Estimated by a model fitted to DFT

[surrogate HSE06] monoclinic HfO2, complex of substitutional Fe on the Hf sublattice and Si at a Hf site: binding energy (positive if they attract) (Fe_Hf(0) + Si_Hf(0) → Fe_Hf–Si_Hf(0)) = 0.38 eV
[ML-HSE06] 4H-SiC (space group P63mc), 1NN complex of a single Si atom replacing C with Bi at a site normally held by C: pair binding energy (Bi_C(+1) + Si_C(+1) → Bi_C–Si_C(+2)) = 0.16 eV